Machine-learning estimates, not calculations

4H-SiC, complex of the beryllium interstitial and a scandium-on-silicon substitution by ML-predicted HSE06 (remark: shallow levels aren't counted) => (1-/1+) level's depth below the conduction band minimum 0.44 eV
wurtzite AlN in No. 186, complex of interstitial nitrogen and an iron-on-aluminum substitution by ML-HSE06 (remark: shallow levels aren't counted) => (1+/2+) level's depth below the conduction band minimum 5.09 eV
monoclinic ZrO2 in P21/c, Sn on Zr's site next to interstitial Cu by ML-predicted HSE06 (remark: shallow levels aren't counted) => (1-/1+) level's depth below the conduction band minimum 1.33 eV
wurtzite BeO in P63mc, B on Be's site next to Y on Be's site by ML-HSE06 (remark: shallow levels aren't counted) => (3-/2-) level's depth below the conduction band minimum 1.32 eV
molybdenite (MoS2) in No. 194, complex of the lithium interstitial and a sodium-on-molybdenum substitution by ML-predicted HSE06 (remark: shallow levels aren't counted) => (2-/1-) level's depth below the conduction band minimum 0.9 eV
zinc-blende CdTe, complex of a sodium-on-cadmium substitution and a silver-on-cadmium substitution by ML-predicted HSE06 (remark: shallow levels aren't counted) => (1-/0) level's depth below the conduction band minimum 1.42 eV
bixbyite In2O3, complex of the copper interstitial and a hafnium-on-indium substitution by ML-predicted HSE06 (remark: shallow levels aren't counted) => (2+/3+) level's depth below the conduction band minimum 1.58 eV
cubic GaAs, complex of a gallium monovacancy and a rhenium-on-gallium substitution by estimated HSE06 (remark: shallow levels aren't counted) => (2-/1-) level's depth below the conduction band minimum 0.32 eV
ZrSiO4 in I41/amd, Hf on Si's site next to interstitial Cu by ML-estimated HSE06 (remark: shallow levels aren't counted) => (1+/2+) level's depth below the conduction band minimum 4.27 eV
diamond cubic Si, complex of a substitutional arsenic atom and a substitutional silver atom by estimated HSE06 (remark: shallow levels aren't counted) => (1-/0) level's depth below the conduction band minimum 0.31 eV
beta-Ga2O3, complex of the copper interstitial and a tellurium-on-oxygen substitution by ML-predicted HSE06 (remark: shallow levels aren't counted) => (1-/1+) level's depth below the conduction band minimum 0.11 eV
monoclinic ZrHfO4 in No. 7, complex of a phosphorus-on-hafnium substitution and a magnesium-on-hafnium substitution, an ordered alloy by ML-HSE06 (remark: shallow levels aren't counted) => (1-/1+) level's depth below the conduction band minimum 4.35 eV
monoclinic HfO2 in P21/c, La on Hf's site next to interstitial Fe by estimated HSE06 (remark: shallow levels aren't counted) => (2-/1-) level's depth below the conduction band minimum 0.13 eV
zinc-blende GaP in F-43m, Ba on Ga's site next to Si on P's site by ML-HSE06 (remark: shallow levels aren't counted) => (0/1+) level's depth below the conduction band minimum 2.06 eV
α-quartz GeO2 in P3121, Y on Ge's site next to interstitial Li by surrogate HSE06 (remark: shallow levels aren't counted) => (0/1+) level's depth below the conduction band minimum 4.21 eV
alpha-Al2O3 in No. 167, complex of an aluminum monovacancy and an aluminum monovacancy by estimated HSE06 (remark: shallow levels aren't counted) => (1+/2+) level's depth below the conduction band minimum 7.32 eV
orthorhombic Si2N2O in No. 36, complex of a scandium-on-silicon substitution and a phosphorus-on-oxygen substitution by ML-predicted HSE06 (remark: shallow levels aren't counted) => (0/1+) level's depth below the conduction band minimum 4.84 eV
rhombohedral perovskite AlLaO3, complex of the manganese interstitial and a fluorine-on-oxygen substitution by ML-predicted HSE06 (remark: shallow levels aren't counted) => (4+/5+) level's depth below the conduction band minimum 4.47 eV
alpha-quartz SiO2 in P3221, interstitial F next to interstitial O by estimated HSE06 (remark: shallow levels aren't counted) => (3-/1-) level's depth below the conduction band minimum 2.48 eV
C in Fd-3m, N on C's site next to interstitial Li by ML-HSE06 (remark: shallow levels aren't counted) => (0/1+) level's depth below the conduction band minimum 2.99 eV
hexagonal La2O3 in P-3m1, Y on La's site next to interstitial F by ML-HSE06 (remark: shallow levels aren't counted) => (1-/0) level's depth below the conduction band minimum 4.33 eV
monoclinic ZnGaInO4 in No. 10, complex of an antimony-on-indium substitution and a fluorine-on-oxygen substitution, an ordered alloy by ML-estimated HSE06 (remark: shallow levels aren't counted) => (1+/3+) level's depth below the conduction band minimum 0.2 eV
hexagonal GaN, complex of interstitial nitrogen and a tin-on-gallium substitution by estimated HSE06 (remark: shallow levels aren't counted) => (1+/2+) level's depth below the conduction band minimum 2.05 eV
cubic Y2O3, complex of the nitrogen interstitial and a manganese-on-yttrium substitution by ML-HSE06 (remark: shallow levels aren't counted) => (0/1+) level's depth below the conduction band minimum 3.26 eV